# Values estimated by a neural network for real and hypothetical materials

Within ML-HSE06 + SOC, In0.5625Al0.4375As0.875P0.125/In0.5625Al0.4375As0.5625P0.4375 on InP(001) (remark: this method failed a lab check) is found to have a valence band offset E_v(In0.5625Al0.4375As0.875P0.125) − E_v(In0.5625Al0.4375As0.5625P0.4375) of 0.09 eV. Au5Al2In2 in C2/m was studied in ML-r²SCAN, where its plasma frequency ω_p equals 5.97 eV. GaTh2Bi(001) surface in Pmmn was studied in ML-RPBE, where its workfunction equals 3.45 eV. Within ML-r²SCAN, MgZr5Ru6 in Immm is found to have a plasma frequency ω_p of 4.68 eV. Within ML-r²SCAN+rVV10 with HSE06 band edges, GeS monolayer contacted by NiAl (110) (remark: this method failed a lab check) is found to have an n-type Schottky barrier of 1.15 eV. SrReO3 in Pnnm was studied in ML-HSE, where its estimated bandgap equals 2.28 eV. Within ML-r²SCAN with HSE06's shift, amorphous Zr79Mg21 oxynitride with 72% N (remark: a learned potential made the glass; this method failed a lab check) is found to have an estimated Tauc gap of 2.78 eV. Within an ML model of the study of adsorption in HSE06+D4 (starting from r²SCAN+rVV10's structures), Rh2Zn6Ga(001) surface in C2/m is found to have a HSE06-D4 E_ad of O of 0.45 eV.